formula	space group	method	direct-transition absorption onset at α = 10 × 10⁴ cm⁻¹ [eV]
Rb$_7$N$_2$Cl	I$\bar{4}$3m	ML-r²SCAN shifted to the HSE06 gap	1.91
Rb$_3$B$_2$Sb$_4$Se$_6$F$_{12}$	P4$_1$	ML-r²SCAN+rVV10 shifted to the HSE06 gap	2.39
Ca$_2$PbCl$_6$	P$\bar{3}$1m	ML-r²SCAN+rVV10 shifted to the HSE06 gap	5.48
ZrVCu$_3$Se$_3$S$_2$	C2/c	ML-r²SCAN shifted to the HSE06 gap	2.18
KNi(SeO$_4$)$_2$	P$\bar{1}$	ML-r²SCAN+U shifted to the HSE06 gap	2.53
C12H14Cl4O6Zn	P-1	ML-r²SCAN+rVV10 shifted to the HSE06 gap	4.34
ScTaO$_4$ (scandium orthotantalate)	I4$_1$md	ML-r²SCAN shifted to the HSE06 gap	5.57
FePdF4	I4/mcm	ML-r²SCAN shifted to the HSE06 gap	3.31
C$_{15}$H$_{14}$Te$_2$OS	P1	ML-r²SCAN+rVV10 shifted to the HSE06 gap	2.91
Ag$_2$Zn$_3$F$_8$	C2/m	ML-r²SCAN shifted to the HSE06 gap	6.53
Bi$_2$Mo$_4$O$_{15}$	P2$_1$/c	ML-r²SCAN shifted to the HSE06 gap	4.11
Rb$_3$Pu$_3$In$_4$Pb$_2$Se$_{14}$	Pmc2$_1$	ML-r²SCAN+rVV10 shifted to the HSE06 gap	2.63
Ge$_8$H$_8$N$_2$O	P$\bar{1}$	ML-r²SCAN+rVV10 shifted to the HSE06 gap	2.77
AlSb$_2$Se$_2$Br$_4$	P$\bar{1}$	ML-r²SCAN+rVV10 shifted to the HSE06 gap	2.45
C$_{12}$H$_8$B$_2$I$_2$	C2/m	ML-r²SCAN+rVV10 shifted to the HSE06 gap	2.75
Ge$_5$H$_{10}$N$_2$O$_6$	P2$_1$	ML-r²SCAN+rVV10 shifted to the HSE06 gap	5.20
Rb$_2$LiPaTe$_2$S$_2$	Pnma	ML-r²SCAN shifted to the HSE06 gap+SOC	2.27
Ra3Ta2S8	P-3m1	ML-r²SCAN+rVV10 shifted to the HSE06 gap	3.10
SrThZn3MoN6	P63/mmc	ML-r²SCAN shifted to the HSE06 gap	3.11
NiInTe$_2$	I$\bar{4}$2d	ML-r²SCAN+rVV10 shifted to the HSE06 gap	1.31
Li2MoO4	R-3	ML-r²SCAN shifted to the HSE06 gap	6.03
K$_4$OsSCl$_7$	Cmc2$_1$	ML-r²SCAN+rVV10 shifted to the HSE06 gap	2.85
In2AlSbS6	C2/c	ML-r²SCAN+rVV10 shifted to the HSE06 gap	2.94
B12H9BrN4O	P-1	ML-r²SCAN+rVV10 shifted to the HSE06 gap	4.93
C$_{13}$H$_9$ClN$_4$O$_4$	P$\bar{1}$	ML-r²SCAN+rVV10 shifted to the HSE06 gap	3.33
AgPbAlF$_6$	P42$_1$2	ML-r²SCAN shifted to the HSE06 gap	6.40
Li$_2$PbTeSe	P2$_1$/m	ML-r²SCAN+rVV10 shifted to the HSE06 gap	2.42
Cs$_{12}$LiBi$_3$Cl$_{24}$	P2$_1$/c	ML-r²SCAN+U+rVV10 shifted to the HSE06 gap	3.03
Cs$_2$HfInAg$_2$Cl$_{11}$	R3	ML-r²SCAN+rVV10 shifted to the HSE06 gap	4.65
As$_4$Au$_6$SCl$_{36}$F$_8$	Pm	ML-r²SCAN+rVV10 shifted to the HSE06 gap	2.85
CaCu$_2$GeS$_4$	I$\bar{4}$2m	ML-r²SCAN shifted to the HSE06 gap	3.11
AcBiO$_3$	R3m	ML-r²SCAN shifted to the HSE06 gap	4.51